Estimated by a model fitted to DFT

We ran surrogate r²SCAN+rVV10 on P63/mmc Dy(10-11) on P-3m1 SrZn2As2(0001) (remark: this method failed a lab check: work of separation) and found that its work of separation is 2.11 J/m².

When Cmcm LaRh(001) on P6222 NbGe2(10-10) is calculated with surrogate r²SCAN+rVV10, the work of separation is 2.52 J/m².

We ran surrogate r²SCAN+rVV10 on I4/mmm Ba4Sb2O(001) on Fd-3m La2Sn2O7(100) and found that its work of separation is 2.57 J/m².

When cubic Tl2PtCl6 (111) covered by orthorhombic Ag3Sn (100) is calculated with surrogate r²SCAN+rVV10 (remark: this method failed a lab check: work of separation), the work of separation is 0.61 J/m².

When tetragonal TiAl (110) covered by orthorhombic ZrSi2 (001) is calculated with surrogate r²SCAN+rVV10, the work of separation is 2.79 J/m².

When Fm-3m Pb(100) on Pbca ZnAs(100) is calculated with surrogate r²SCAN+rVV10 (remark: this method failed a lab check: work of separation), the work of separation is 0.64 J/m².

When cubic HfRu (100) covered by hexagonal Ti2AlC (0001) is calculated with surrogate r²SCAN+rVV10, the work of separation is 5.07 J/m².

We ran surrogate r²SCAN+rVV10 on hexagonal ZnO (0001)A covered by cubic CdF2 (111) and found that its work of separation is 1.48 J/m².

We ran surrogate r²SCAN+rVV10 on Fm-3m Ni(111) on Pm-3m NbIr3(110) and found that its work of separation is 4.5 J/m².

We ran surrogate r²SCAN+rVV10 on Pm-3m LaMg(100) on Pm-3m VRh3(100) and found that its work of separation is 3.74 J/m².

We ran surrogate r²SCAN+rVV10 on cubic La (111) covered by cubic TmMg (100) and found that its work of separation is 1.96 J/m².

We ran surrogate r²SCAN+rVV10 on La (111) in contact with B-terminated HfB2 (0001) (remark: this method has passed no lab check, and failed one on pairs that react) and found that its work of separation is 4.67 J/m².

When Fm-3m Pd(100) on P4/nmm PbBrF(001) is calculated with surrogate r²SCAN+rVV10 (remark: this method failed a lab check: work of separation), the work of separation is 0.77 J/m².

When Fd-3m YNi2(110) on R-3m PdCoO2(0001) is calculated with surrogate r²SCAN+rVV10, the work of separation is 5.03 J/m².

We ran surrogate r²SCAN+rVV10 on P-31m CdAs2O6(10-11) on Pmn21 Cu2CdSiS4(110) and found that its work of separation is 0.41 J/m².

When orthorhombic Ca2SnO4 (101) covered by cubic Nb (110) is calculated with surrogate r²SCAN+rVV10 (remark: this method failed a lab check: work of separation), the work of separation is 2.2 J/m².

We ran surrogate r²SCAN+rVV10 on Cmcm TiSi2(010) on Pnma SnSe(100) (remark: this method failed a lab check: work of separation) and found that its work of separation is 1.45 J/m².

We ran surrogate r²SCAN+rVV10 on Pt (001) in contact with NiSi (011) (remark: this method has passed no lab check, and failed one on pairs that react) and found that its work of separation is 4.41 J/m².

We ran surrogate r²SCAN+rVV10 on P3121 BaZnO2(01-12) on P4/nmm BaHCl(101) and found that its work of separation is 0.86 J/m².

We ran surrogate r²SCAN+rVV10 on rhombohedral Cr2O3 (01-12) covered by hexagonal ZnO (11-20) and found that its work of separation is 2.78 J/m².

We ran surrogate r²SCAN+rVV10 on hexagonal CuS (0001) covered by cubic Fe (100) and found that its work of separation is 3.21 J/m².

We ran surrogate r²SCAN+rVV10 on cubic Si (111) covered by hexagonal Tc (10-10) (remark: this method failed a lab check: work of separation) and found that its work of separation is 3.83 J/m².

We ran surrogate r²SCAN+rVV10 on Fd-3m YNi2(100) on Fm-3m NbN(100) and found that its work of separation is 2.46 J/m².

When tetragonal YB4 (001) covered by cubic HfRu (100) is calculated with surrogate r²SCAN+rVV10, the work of separation is 5.87 J/m².

We ran surrogate r²SCAN+rVV10 on orthorhombic ThS2 (100) covered by cubic DyNiSb (100) and found that its work of separation is 1.71 J/m².

When P21/c NdCuS2(001) on P63/mmc GaS(0001) is calculated with surrogate r²SCAN+rVV10, the work of separation is 0.25 J/m².

When P-31c Ti3O(10-11) on P63/mmc Nb2AlC(0001) is calculated with surrogate r²SCAN+rVV10, the work of separation is 4.08 J/m².

When rhombohedral CaCN2 (01-12) covered by rhombohedral RbDyS2 (0001) is calculated with surrogate r²SCAN+rVV10, the work of separation is 0.18 J/m².

We ran surrogate r²SCAN+rVV10 on Pm-3m FeCo(110) on Pnnm FeSe2(101) (remark: this method failed a lab check: work of separation) and found that its work of separation is 1.99 J/m².

We ran surrogate r²SCAN+rVV10 on monoclinic Pt3Si (11-1) covered by cubic YPt2 (111) and found that its work of separation is 4.24 J/m².

When cubic Pb (100) covered by hexagonal Hf5Si3 (10-10) is calculated with surrogate r²SCAN+rVV10, the work of separation is 2.3 J/m².

When tetragonal CaHBr (001) covered by cubic HoTl (111) is calculated with surrogate r²SCAN+rVV10 (remark: this method failed a lab check: work of separation), the work of separation is 0.37 J/m².